Machine-learning estimates for known or invented materials

compound; space group; case; functional; E_vac − E_CBM [eV]
Li2NiO2; I4/mmm; (001) surface, from the bulk band edges; ML-HSE; 1.2
Ba3BeS4 (114); I4/mmm; from the bulk band edges; ML-r²SCAN+rVV10; 2.2
LiMgPS4 (001); Pc; from the bulk band edges; ML-HSE; 3.3
Ba5Sn3Ge2Se4S6 (100); P21; from the bulk band edges; ML-r²SCAN+rVV10; 3.1
BeWO4 (beryllium tungstate); C2/c; (010)-oriented surface, from the bulk band edges; ML-r²SCAN+rVV10; 4.4
Cs2CuO2; I4/mmm; (001) surface, from the bulk band edges; ML-r²SCAN; 1.2
RaGeO3 (01-12); R-3; from the bulk band edges; ML-r²SCAN; 1.8
MgRuF6 (10-11); R-3; from the bulk band edges; ML-HSE; 6.4